Rough figures, taken from calculations and perturbed at random

- monoclinic ZrO2 [P21/c], Sr on Zr's site next to interstitial F: approximate HSE06 (remark: Sr_Zr–F_i can rearrange into a lower defect; F_i can rearrange into a lower defect) pair binding energy (positive = bound) for Sr_Zr′′ + F_i′ ⇌ (Sr_Zr–F_i)′′′ 0.46 eV